Surrogate-model predictions

ML-estimated r²SCAN+rVV10 predicts that cubic GaP(110) on a monoclinic GdTaO4(001) substrate has a work of separation of 0.7 J/m².
ML-estimated r²SCAN+rVV10 predicts that P213 CoSi(110) on Pnma Pd3B(001) has a work of separation of 3.32 J/m².
ML-estimated r²SCAN+rVV10 gives tetragonal ZrO2(001) on a tetragonal MgSiAs2(001) substrate a work of separation of 1.23 J/m².
ML-estimated r²SCAN+rVV10 gives cubic InAs(110) on a cubic Ag3PO4(110) substrate a work of separation of 0.97 J/m².
ML-estimated r²SCAN+rVV10 predicts that Pm-3m FeRh(110) on I-42m Cu2CdSiTe4(110) (remark: this method failed a lab check: work of separation) has a work of separation of 1.69 J/m².
ML-estimated r²SCAN+rVV10 predicts that cubic Ta3Al2C(100) on an orthorhombic FeAl6(111) substrate has a work of separation of 3.5 J/m².
ML-estimated r²SCAN+rVV10 gives Pm-3m Ba3SnO(100) on P6/mmm TiB2(0001) a work of separation of 2.33 J/m².
ML-estimated r²SCAN+rVV10 predicts that cubic Na(100) on a cubic Li(111) substrate has a work of separation of 0.64 J/m².
ML-estimated r²SCAN+rVV10 predicts that orthorhombic MgB4(100) on a rhombohedral Bi2Te3(0001) substrate has a work of separation of 0.49 J/m².
ML-estimated r²SCAN+rVV10 gives cubic PbS(100) on a tetragonal SrS2(001) substrate a work of separation of 0.58 J/m².
ML-estimated r²SCAN+rVV10 gives the PdCoO2(01−12)/CoAl(110) interface (remark: this method has passed no lab check, and failed one on pairs that react) a work of separation of 2.67 J/m².
ML-estimated r²SCAN+rVV10 predicts that tetragonal Nb3B2(100) on a TiO2(110) (P4_2/mnm) substrate (remark: this method failed a lab check: work of separation) has a work of separation of 2.57 J/m².
ML-estimated r²SCAN+rVV10 predicts that Cmcm ScSi(010) on P-3m1 MgCl2(0001) (remark: this method failed a lab check: work of separation) has a work of separation of 0.28 J/m².
ML-estimated r²SCAN+rVV10 predicts that trigonal CaZn2As2(10-11) on a cubic CuBr(100) substrate has a work of separation of 0.64 J/m².
ML-estimated r²SCAN+rVV10 gives trigonal Zr5Te6(11-20) on a rhombohedral PtTe(0001) substrate a work of separation of 0.95 J/m².
ML-estimated r²SCAN+rVV10 predicts that orthorhombic Ir2Si(010) on a cubic PbS(110) substrate (remark: this method failed a lab check: work of separation) has a work of separation of 1.6 J/m².
ML-estimated r²SCAN+rVV10 gives cubic Lu2Ti2O7(110) on a cubic PbS(110) substrate a work of separation of 0.57 J/m².
ML-estimated r²SCAN+rVV10 predicts that cubic CeO2(110) on a cubic Rb2O(110) substrate has a work of separation of 1.11 J/m².
ML-estimated r²SCAN+rVV10 predicts that the Bi2O3(010)/Co(0001) interface (remark: this method failed a lab check: a work of adhesion's change between two substrates) has a work of separation of 1.15 J/m².
ML-estimated r²SCAN+rVV10 gives R-3m SrZrN2(10-14) on I4/mmm Ba2ZrS4(001) a work of separation of 0.63 J/m².
ML-estimated r²SCAN+rVV10 gives tetragonal NbGa3(101) on a cubic C(110) substrate (remark: this method failed a lab check: work of separation) a work of separation of 4.05 J/m².
ML-estimated r²SCAN+rVV10 gives P63/m Ti3Se4(11-20) on P4/nmm HfSiS(001) a work of separation of 0.49 J/m².
ML-estimated r²SCAN+rVV10 predicts that cubic HoRh(110) on an orthorhombic SrZnO2(001) substrate (remark: this method failed a lab check: work of separation) has a work of separation of 2.22 J/m².
ML-estimated r²SCAN+rVV10 gives Pnma SrIn2O4(001) on P41212 SiO2(100) a work of separation of 2.42 J/m².